{"compound": "intermetallic Fe3Ni10Ir3Pt14", "space_group": "Pmm2, #25", "system": "(201) facet", "method": "ML-r2SCAN", "work function [eV]": 5.20}
{"compound": "BL NaNH3I", "method": "ML-r2SCAN+rVV10", "remark": "this method failed a lab check", "work of separation [J/m²]": 0.280}
{"compound": "Cu5Al3F24", "space_group": "C2/m", "method": "ML-r2SCAN+U", "estimated band gap [eV]": 1.41}
{"compound": "intermetallic MgTiRh2", "space_group": "Fm-3m, #225", "system": "(331) facet", "method": "ML-r2SCAN", "work function [eV]": 4.04}
{"compound": "intermetallic BaAgAu2Sn", "space_group": "I-4m2, #119", "method": "ML-r2SCAN", "formation energy [eV per atom]": -0.52}
{"compound": "Hf", "space_group": "P63/mmc", "system": "dilute S solute", "method": "ML-r2SCAN", "heat of solution from its element [eV]": -0.46}
{"compound": "K6MnBr8 (potassium manganese bromide)", "space_group": "Fm-3m, #225", "method": "ML-r2SCAN+U+rVV10", "hole mass [m_e]": 9.2}
{"compound": "melt-quenched amorphous SiO2–SrO–BaO (69 mol% SiO2, 21 mol% SrO, 10 mol% BaO)", "method": "ML-r2SCAN+rVV10", "remark": "a learned potential made the glass", "formation energy [eV/atom]": -3.12}
{"compound": "ZrTi8Ga4Mo2", "space_group": "P-62m", "method": "ML-r2SCAN", "shear modulus [GPa]": 62}
{"compound": "cubic ZnAl2O4 (100)/cubic PbS (100) heterostructure", "method": "ML-r2SCAN+rVV10 with HSE06 band edges", "valence offset (film less substrate) [eV]": -3.46}
{"compound": "a-Ge2Nb2O9/Si interface", "method": "ML-r2SCAN with hybrid band edges", "remark": "a learned potential made the glass; this method failed a lab check", "electron barrier [eV]": 0.65}
{"compound": "melt-quenched amorphous Ge55As15Te30 (at.%)", "method": "ML-r2SCAN+rVV10", "remark": "a learned potential made the glass", "formation energy [eV/atom]": 0.11}